TaTi2PdRh3 in Cmme, No. 67 was studied in ML-DFT (r2SCAN), where its B/G equals 3.6.

Within ML-DFT (r2SCAN), Mg5Hg6Pt3O14 in P-43n, No. 218 is found to have a B/G of 3.8.

Within ML-DFT (r2SCAN), Zr3Ti3InSb2 in P-62m, No. 189 is found to have a B/G of 2.1.

Within ML-DFT (r2SCAN), Zr3Au3ZnAl2 in Amm2, No. 38 is found to have a B/G of 2.3.

Within ML-DFT (r2SCAN), Hf2GaN in Cmcm, No. 63 is found to have a B/G of 1.8.

Within ML-DFT (r2SCAN), ScZnCu2 in I2_12_12_1, No. 24 is found to have a B/G of 3.4.

Within ML-DFT (r2SCAN), Cu3Rh3Ga2B in P-62m, No. 189 is found to have a B/G of 3.0.

C4F16I4N2O2Pb in P2_1/c, No. 14 was studied in ML-r²SCAN+rVV10, where its B/G equals 2.1.

Within ML-r²SCAN+rVV10, H4Se2Br3Cl9 in Pmm2, No. 25 is found to have a B/G of 1.9.

La3Si2O7F3 in P2_1, No. 4 was studied in ML-DFT (r2SCAN), where its B/G equals 2.2.

CaBe6Zn2F18 in Cmm2, No. 35 was studied in ML-DFT (r2SCAN), where its B/G equals 2.2.

YRh3Re2 in P6/mmm was studied in ML-DFT (r2SCAN), where its B/G equals 2.4.

Within ML-DFT (r2SCAN), Ca4Fe3CoAs4C2 in Amm2, No. 38 is found to have a B/G of 1.6.

Within ML-DFT (r2SCAN), BaCaSb2As2O8 in P42/mbc is found to have a B/G of 2.1.

LaIn5 in P6/mmm, No. 191 was studied in ML-DFT (r2SCAN), where its B/G equals 2.6.

Ba2Ag4Mg3Al in P4, No. 75 was studied in ML-DFT (r2SCAN), where its B/G equals 3.8.

NiS2F2 in P-1, No. 2 was studied in ML-r²SCAN+rVV10, where its B/G equals 1.9.

NH4Pt(HPO4)(H2PO4) in P21/c was studied in ML-r²SCAN+rVV10, where its B/G equals 1.9.

Within ML-r²SCAN+rVV10, Ca2Ru in Pnma, No. 62 is found to have a B/G of 2.1.

Within ML-r²SCAN+U, SmHfO3 in Pnma, No. 62 is found to have a B/G of 2.3.

Within ML-DFT (r2SCAN), ZrPd3Pt3W in Cmmm, No. 65 is found to have a B/G of 2.6.

Within ML-r²SCAN+rVV10, SnScTe6 in Amm2, No. 38 is found to have a B/G of 2.0.

Within ML-DFT (r2SCAN), Ca2Y3Sc3Zn3Au2 in I4mm, No. 107 is found to have a B/G of 2.0.

Y2Cu4SrGa3 in P3m1, No. 156 was studied in ML-DFT (r2SCAN), where its B/G equals 2.3.